Surrogate-model predictions

polar orthorhombic HfO2 (space group Pca21), extra Mn atom between lattice sites immediately neighbouring interstitial Li by ML-predicted HSE06 → binding energy in the neutral charge state 1.49 eV